Surrogate-model predictions

Task: estimate the ML-estimated r2SCAN result for migration of the Ba_Ru–V_Ru pair in Ru.
Answer: migration barrier 2.74 eV

Task: estimate the ML-r2SCAN result for migration of the C_O–V_O pair in GeO2 in P3121, No. 152 (α-quartz, neutral charge state).
Answer: migration barrier 3.11 eV

Task: estimate the ML-estimated HSE06 result for interstitial iron diffusion in O2Ti in P42/mnm, No. 136 (rutile, 3+ charge state).
Answer: migration barrier 1.04 eV

Task: estimate the ML-predicted r2SCAN result for interstitial sulfur diffusion in O2Zr in P21/c, No. 14 (monoclinic, neutral charge state).
Answer: migration barrier 1.84 eV

Q: What does estimated HSE06 give for migration of the As_Ga–V_Ga pair in Ga2O3 in C2/m, No. 12 (β-phase, 3- charge state)?
A: The migration barrier is 2.75 eV.

Q: What does surrogate HSE06 give for Se migration by the vacancy mechanism in LiTaO3 in R3c (rhombohedral, on O's site, paired with a vacancy of O, charge +2)?
A: The migration barrier is 2.39 eV.

Q: What does ML-predicted HSE06 give for interstitial phosphorus diffusion in HfO2 in P21/c, No. 14 (monoclinic, 1+ charge state)?
A: The migration barrier is 2.38 eV.

Task: estimate the ML-r2SCAN result for migration of the Te_O–V_O pair in O4SiZr in I41/amd, No. 141 (zircon-type, 2- charge state).
Answer: migration barrier 4.41 eV

Q: What does ML-predicted HSE06 give for interstitial zirconium diffusion in GaP (2+ charge state)?
A: The migration barrier is 1.67 eV.

Task: estimate the ML-HSE06 result for interstitial gallium diffusion in SZn in F-43m, No. 216 (zinc-blende, 3+ charge state).
Answer: migration barrier 1.45 eV

Q: What does ML-estimated r2SCAN give for Sn migration by the interstitial mechanism in CdTe in F-43m (zinc-blende, charge 0)?
A: The migration barrier is 0.64 eV.

Q: What does ML-predicted r2SCAN give for interstitial silicon diffusion in Al2O3 in R-3c, No. 167 (corundum, 2+ charge state)?
A: The migration barrier is 2.57 eV.

Q: What does ML-estimated r2SCAN give for Nb migration by the interstitial mechanism in Sc2O3 in Ia-3 (bixbyite, charge +3)?
A: The migration barrier is 2.12 eV.

Q: What does surrogate HSE06 give for migration of the Ni_C–V_C pair in CSi in P63mc, No. 186 (4H, neutral charge state)?
A: The migration barrier is 4.45 eV.

Q: What does ML-r2SCAN give for migration of the Zr_Al–V_Al pair in AlAs (2- charge state)?
A: The migration barrier is 1.98 eV.

Task: estimate the ML-predicted r2SCAN result for interstitial phosphorus diffusion in GaSb (1- charge state).
Answer: migration barrier 0.84 eV

Q: What does surrogate r2SCAN give for interstitial nickel diffusion in GaN (3+ charge state)?
A: The migration barrier is 1.52 eV.

Q: What does estimated HSE06 give for Sr migration by the vacancy mechanism in C in Fd-3m (diamond-cubic, on C's site, paired with a vacancy of C, charge +2)?
A: The migration barrier is 7.58 eV.

Task: estimate the surrogate r2SCAN result for interstitial platinum diffusion in TeZn (2+ charge state).
Answer: migration barrier 0.79 eV

Q: What does surrogate r2SCAN give for Ta migration by the interstitial mechanism in La2O3 in P-3m1 (hexagonal, charge +5)?
A: The migration barrier is 1.94 eV.

Task: estimate the ML-r2SCAN result for Sn migration by the interstitial mechanism in YOF in R-3m (rhombohedral, charge +4).
Answer: migration barrier 2.44 eV